Neural-network predictions (not first-principles results):

Calculations on Be4Ge5Co6Se [F-43m] with ML-HSEsol yield a predicted band gap of 0.0 eV. Calculations on amorphous Si87Y13 oxynitride with 49% N with ML-r²SCAN with HSE06's shift (remark: a learned potential made the glass; this method failed a lab check) yield a predicted Tauc gap of 4.8 eV.